ML estimates for known or invented materials

| crystal | symmetry | theory | result |
|---|---|---|---|
| CeRhSi3 | I4mm | ML-r2SCAN | Drude plasma frequency 2.7 eV |
| tetragonal La3Ag2Ir | No. 123 | ML-r2SCAN | Drude plasma frequency 4.1 eV |
| MgSc12CdSn4Te6 | P2/m | ML-r²SCAN+rVV10 | Drude plasma frequency 2.2 eV |
| monoclinic ScTi2N2 | No. 12 | ML-r2SCAN | Drude plasma frequency 3.2 eV |
| monoclinic Y4Sc3Al3Cu3Au | No. 12 | ML-r2SCAN | Drude plasma frequency 2.1 eV |
| monoclinic La2IrZn3 | No. 8 | ML-r2SCAN | Drude plasma frequency 3.2 eV |
| tetragonal BaZn2Al6 | No. 123 | ML-r2SCAN | Drude plasma frequency 6.4 eV |
| Ba6Ca7Sb7IrRh7 | Pnma | ML-r2SCAN | Drude plasma frequency 1.6 eV |
| hexagonal RhMg3Pd3 | No. 176 | ML-r2SCAN | Drude plasma frequency 3.9 eV |
| cubic V6BeGe | No. 200 | ML-r2SCAN | Drude plasma frequency 3.3 eV |
| trigonal BaScAu2Ga2 | No. 164 | ML-r2SCAN | Drude plasma frequency 3.7 eV |
| orthorhombic Sr2Al3Ir4Pd | No. 65 | ML-r2SCAN | Drude plasma frequency 3.4 eV |
| tetragonal HfV2Ni | No. 131 | ML-r2SCAN | Drude plasma frequency 2.5 eV |
| hexagonal LaCuSn | No. 194 | ML-r2SCAN | Drude plasma frequency 1.8 eV |
| monoclinic Ti2Ta3W2 | No. 12 | ML-r2SCAN | Drude plasma frequency 4.7 eV |
| In5MgCu4 | P4/mmm | ML-r2SCAN | Drude plasma frequency 7.4 eV |
| orthorhombic Yb3Fe2NiSe6S3 | No. 74 | ML-r2SCAN | Drude plasma frequency 1.1 eV |
| cubic HfIrPd6 | No. 225 | ML-r2SCAN | Drude plasma frequency 4.5 eV |
| orthorhombic LaY4Mn3AlGa4 | No. 25 | ML-r2SCAN | Drude plasma frequency 2.0 eV |
| hexagonal HfZr4Cr12Ni4P11 | No. 174 | ML-r2SCAN | Drude plasma frequency 1.2 eV |
| tetragonal MgNi15Ge4 | No. 123 | ML-r2SCAN | Drude plasma frequency 2.0 eV |
| monoclinic PdAg3Zn | No. 12 | ML-r2SCAN | Drude plasma frequency 7.0 eV |
| Cu2Pd3Sn | Pmmn | ML-r2SCAN | Drude plasma frequency 5.7 eV |
| orthorhombic Hf6ScCrSiB3 | No. 62 | ML-r2SCAN | ħω_p (r²SCAN) 1.9 eV |